| crystal | space group | method | result |
|---|---|---|---|
| potassium aluminum selenide KAlSe₂ | I4/mcm, No. 140 | ML-r²SCAN, quasi-harmonic to first order | average linear CTE at room temperature (r2SCAN) 26 10⁻⁶/K |
| zirconium titanium nitride Zr₅TiN₂ | P6̄m2, No. 187 | ML-r2SCAN meta-GGA | average linear thermal expansion coefficient at room temperature 7 10⁻⁶/K |
| Ca3 Ge1 O5 | R3m, No. 160 | ML-r²SCAN, quasi-harmonic to first order | average linear CTE at room temperature (r2SCAN) 10 10⁻⁶/K |
| Mn1 O6 Zr2 | P2₁/c, No. 14 | ML-r²SCAN, quasi-harmonic to first order | average linear CTE at room temperature (r2SCAN) 6 10⁻⁶/K |